To the reader: each result here is what a machine-learned model estimates the named functional would give, not a calculation or measurement. Some random noise has been added.

The entry for the PAs3V complex in germanium (remark: all defects neutral) records the ML-predicted HSE06 total binding energy as 6.4 eV.
Applied to Se on a host lattice site at an interface site in the amorphous AlO1.29N0.14/Si(001) stack (remark: an idealized interface; a learned potential made the glass), ML-predicted r2SCAN gives the dopant segregation energy (best interface site relative to the semiconductor interior, negative if the interface is preferred) as about -1.0 eV.
For Mo(110) bonded to CoSi(110) (FeSi structure) with 11.1 atoms/nm² of Mn in between (remark: this method has passed no lab check, and failed one on pairs that react), we find the ML-predicted r2SCAN+rVV10 film-substrate work of separation (including relaxation, with the impurity remaining on the surface where it is more stable) to be 5.04 J/m².
Based on ML-predicted HSE06, the association energy (energy released on pairing, with all species neutral) for the nearest-neighbour pair of Ag substituting for Ge and Zn substituting for Ge in Ge (Fd-3m) is estimated at 0.6 eV.
We consider P substituting for As and the Bi_Ga substitutional defect on neighbouring sites in zinc-blende GaAs, for which the ML-predicted HSE06 pair binding energy (neutral charge states, negative if unbound) is 0.7 eV.
For reference, the ML-predicted r2SCAN+rVV10 work of separation after relaxation for the Ni(111)-on-delafossite-type PtCoO2(01-12) interface carrying 4.3e14 atoms/cm² of S (remark: this method has passed no lab check, and failed one on pairs that react) is 1.02 J/m2.
[ML-predicted HSE06] The sequential binding energy (energy with which the preformed neutral cluster holds one further neutral interstitial) for the complex formed when one Ta atom in an interstitial position joins a dopant-vacancy complex of composition Bi2V in silicon is 2.2 eV.
